{"formula": "RbAuZrTe3", "sg": "P21/m", "xc": "ML-r2SCAN+rVV10", "energy separation between the two highest valence bands [eV]": 0.36}